Estimates for ideal, clean interfaces

Crystal	Theory	Remark	Work of separation W_sep [J/m^2]
rock-salt HoAs(100) on a tetragonal BiOI(001) substrate	ML-predicted r²SCAN+rVV10	this method failed a lab check: work of separation	0.49
Ga(010)/Ti-terminated Ti5Si3(10−11) (Mn5Si3 structure) stack	ML-predicted r²SCAN+rVV10	this method has passed no lab check, and failed one on pairs that react	3.11
rhombohedral RbTmS2(0001) on a trigonal SrMg2Sb2(0001) substrate	ML-predicted r²SCAN+rVV10	-	0.22
P63/mcm Hf5Al3N(10-10) on Pm-3m NbIr3(110)	ML-predicted r²SCAN+rVV10	-	5.28
Pna21 CdP2(100) on R-3c Ga2O3(01-12)	ML-predicted r²SCAN+rVV10	-	1.06
P4/mmm CoPt(100) on I41/amd TiO2(101)	ML-predicted r²SCAN+rVV10	this method failed a lab check: work of separation	1.51
cubic ZrB12(100) on an antiperovskite K3OI(100) substrate	ML-predicted r²SCAN+rVV10	this method failed a lab check: work of separation	2.39
cubic CoSi(110) on an orthorhombic BiInO3(010) substrate	ML-predicted r²SCAN+rVV10	this method failed a lab check: work of separation	2.04
trigonal SiTe2(01-11) on a cubic ZrIr3(100) substrate	ML-predicted r²SCAN+rVV10	-	3.84
rhombohedral MnTiO3(0001) on a wurtzite CuI(0001)B substrate	ML-predicted r²SCAN+rVV10	-	0.47
P21/m Pt6Si5(001) on P63/mmc Hf2S(0001)	ML-predicted r²SCAN+rVV10	-	4.45
orthorhombic IrSi(010) on an orthorhombic NiSi(001) substrate	ML-predicted r²SCAN+rVV10	-	3.3
β-Mo2N(001) on a tetragonal GeO2(110) substrate	ML-predicted r²SCAN+rVV10	this method failed a lab check: work of separation	2.11
P-6m2 MoP(0001) on Im-3m Ta(111)	ML-predicted r²SCAN+rVV10	-	4.75
orthorhombic Ti9Se2(010) on an orthorhombic PdSi(101) substrate	ML-predicted r²SCAN+rVV10	-	2.33
Os(0001)/V-terminated VB2(0001) (aluminium diboride structure) stack	ML-predicted r²SCAN+rVV10	this method has passed no lab check, and failed one on pairs that react	6.11
Pm-3m YZn(100) on I4/mcm Ta2Ni(101)	ML-predicted r²SCAN+rVV10	-	3.79
cubic Nb3Al2C(110) on a cubic SrZrO3(110) substrate	ML-predicted r²SCAN+rVV10	this method failed a lab check: work of separation	2.01
hexagonal Be(10-10) on a hexagonal Pd2Si(10-10) substrate	ML-predicted r²SCAN+rVV10	-	3.79
tetragonal ZrO2(101) on a GaSe(0001) (P63/mmc) substrate	ML-predicted r²SCAN+rVV10	-	0.48
tetragonal CuAu(001) on a hexagonal PtSn(10-11) substrate	ML-predicted r²SCAN+rVV10	-	3.13
tetragonal Mo3B2(110) on a cubic CoSi(100) substrate	ML-predicted r²SCAN+rVV10	-	4.68
orthorhombic Pd7Se4(010) on a tetragonal NbAs(001) substrate	ML-predicted r²SCAN+rVV10	-	3.78
orthorhombic Pt2Ge3(201) on a hexagonal Pt2Ge(10-10) substrate	ML-predicted r²SCAN+rVV10	-	2.74
orthorhombic Cr3C2(001) on a hexagonal SrIn2P2(0001) substrate	ML-predicted r²SCAN+rVV10	this method failed a lab check: work of separation	2.34
tetragonal MnAl(001) on an orthorhombic PtGe(011) substrate	ML-predicted r²SCAN+rVV10	-	2.81
cubic ZrC(100) on a cubic Ge(111) substrate	ML-predicted r²SCAN+rVV10	this method failed a lab check: work of separation	2.09
tetragonal CoGa3(001) on a cubic Ir3Ge7(100) substrate	ML-predicted r²SCAN+rVV10	-	2.62
P4132 Nb3Al2C(100) on Fm-3m K2PtCl6(100)	ML-predicted r²SCAN+rVV10	this method failed a lab check: work of separation	1.65
fcc Rh(110) on an orthorhombic Ge2ON2(110) substrate	ML-predicted r²SCAN+rVV10	this method failed a lab check: work of separation	2.33
R-3m MoB2(10-14) on I4/mcm Ta2Si(101)	ML-predicted r²SCAN+rVV10	-	4.31
orthorhombic RbO(011) on a cubic BeSe(110) substrate	ML-predicted r²SCAN+rVV10	-	0.31